Machine-learning estimates, not calculations

Calculations on an interstitial Li atom as a nearest neighbour of a single Zr atom replacing Hf in polar orthorhombic HfO2 with ML-predicted HSE06 (remark: shallow levels aren't counted) yield a transition level for 0/-1 relative to the VBM of 5.49 eV.

With surrogate HSE06, we obtain for the Ga_Al substitutional defect directly beside Ta on the Al sublattice in α-Al2O3 (remark: shallow levels aren't counted) a -3/-4 thermodynamic level below the CBM of 0.02 eV.